Estimated by a model fitted to DFT

{"formula": "zircon-type hafnium orthosilicate", "case": "Va_Hf–Y_Si complex", "xc": "ML-predicted HSE06", "remark": "shallow levels aren't counted", "transition level ε(3-/2-) measured down from the CBM [eV]": 4.94}
{"formula": "diamond cubic Si", "sg": "Fd-3m", "case": "Bi on Si's site next to interstitial Mn", "xc": "ML-predicted HSE06", "binding energy (E_F at midgap, positive = bound) [eV]": -0.16}
{"formula": "4H-SiC", "sg": "P63mc", "case": "F on C's site next to O on C's site", "xc": "ML-predicted HSE06", "remark": "shallow levels aren't counted", "transition level ε(0/+) measured from the VBM [eV]": 2.64}
{"formula": "CoSi2", "sg": "Fm-3m", "case": "As migration by the vacancy mechanism, fluorite-type, on Si's site, paired with a vacancy of Si", "xc": "ML-predicted r2SCAN", "migration barrier [eV]": 2.04}
{"formula": "cubic yttria", "sg": "No. 206", "case": "La_Y–Cu_Y complex", "xc": "ML-predicted HSE06", "binding energy (Cu_Y[0] + La_Y[0] -> (Cu_Y-La_Y)[0], positive = bound) [eV]": 0.46}
{"formula": "cuprite Cu2O", "case": "defect pair of substitutional B on the Cu site and substitutional C on the Cu site", "xc": "estimated HSE06", "binding energy (E_F at the CBM, positive = bound) [eV]": 0.63}
{"formula": "sinoite (disilicon dinitride oxide)", "case": "Crᵢ–As_O complex", "xc": "ML-HSE06", "binding energy (As_O[0] + Crᵢ[2+] -> (As_O-Crᵢ)[2+], positive = bound) [eV]": 1.11}
{"formula": "zinc-blende indium(III) phosphide", "sg": "No. 216", "case": "Pdᵢ migration, q = +2", "xc": "ML-estimated r2SCAN", "migration barrier [eV]": 0.81}
{"formula": "rutile germania", "case": "Zr_Ge–Lu_Ge complex", "xc": "ML-HSE06", "remark": "shallow levels aren't counted", "donor ionization energy (0/+) [eV]": 3.48}
{"formula": "β-silicon nitride", "sg": "No. 176", "case": "Iᵢ migration, q = -1", "xc": "ML-r2SCAN", "migration barrier [eV]": 0.1}
{"formula": "wurtzite AlN", "sg": "P63mc", "case": "Zn on Al's site next to interstitial Li", "xc": "estimated HSE06", "remark": "shallow levels aren't counted", "transition level ε(0/+) measured from the VBM [eV]": 0.29}
{"formula": "rhombohedral LAO", "sg": "No. 167", "case": "Sbᵢ migration, q = +3", "xc": "ML-predicted HSE06", "migration barrier [eV]": 1.72}
{"formula": "sapphire (aluminum oxide)", "case": "Feᵢ–F_O complex", "xc": "ML-predicted HSE06", "binding energy (F_O[-] + Feᵢ[0] + 2 e⁻ -> (F_O-Feᵢ)[3-], positive = bound) [eV]": 1.43}
{"formula": "CuAu-I ordered InGaAs2", "sg": "P-4m2", "case": "interstitial H next to interstitial Na, an ordered alloy", "xc": "estimated HSE06", "binding energy (Hᵢ[+] + Naᵢ[+] + 2 e⁻ -> (Hᵢ-Naᵢ)[0], positive = bound) [eV]": 0.02}
{"formula": "monoclinic zirconium dioxide", "case": "Naᵢ–Sc_Zr complex", "xc": "ML-estimated HSE06", "remark": "shallow levels aren't counted", "donor ionization energy (0/+) [eV]": 4.81}
{"formula": "zircon (ZrSiO₄)", "case": "B_Si–B_Si complex", "xc": "estimated HSE06", "binding energy (B_Si[0] + B_Si[0] -> (B_Si-B_Si)[0], positive = bound) [eV]": 1.31}
{"formula": "bromellite (beryllia)", "case": "Hf_Be–B_Be complex", "xc": "ML-estimated HSE06", "binding energy (B_Be[3-] + Hf_Be[0] -> (B_Be-Hf_Be)[3-], positive = bound) [eV]": 3.2}
{"formula": "o-hafnia", "sg": "No. 29", "case": "Cᵢ–F_O complex", "xc": "surrogate HSE06", "binding energy (F_O[+] + Cᵢ[4+] -> (F_O-Cᵢ)[5+], positive = bound) [eV]": -0.75}
{"formula": "alpha-gallium(III) nitride", "case": "Fᵢ–S_N complex", "xc": "ML-estimated HSE06", "binding energy (E_F at midgap, positive = bound) [eV]": 0.67}
{"formula": "beta-gallium(III) oxide", "case": "Sn_Ga–B_Ga complex", "xc": "ML-HSE06", "binding energy (B_Ga[+] + Sn_Ga[+] -> (B_Ga-Sn_Ga)[2+], positive = bound) [eV]": -0.2}
{"formula": "2H-tungsten diselenide", "sg": "No. 194", "case": "Beᵢ–Al_W complex", "xc": "ML-HSE06", "remark": "shallow levels aren't counted", "acceptor ionization energy (-/0) [eV]": 0.55}
{"formula": "wurtzite zinc(II) oxide", "case": "Sb_Zn–F_O complex", "xc": "ML-HSE06", "binding energy (neutral defects, positive = bound) [eV]": 0.24}
{"formula": "BN", "sg": "F-43m", "case": "Y on B's site next to Zr on B's site", "xc": "estimated HSE06", "remark": "shallow levels aren't counted", "acceptor ionization energy (-/0) [eV]": 4.98}
{"formula": "C (carbon)", "sg": "No. 227", "case": "Crᵢ–Sb_C complex", "xc": "ML-estimated HSE06", "binding energy (Sb_C[+] + Crᵢ[0] -> (Sb_C-Crᵢ)[+], positive = bound) [eV]": 1.16}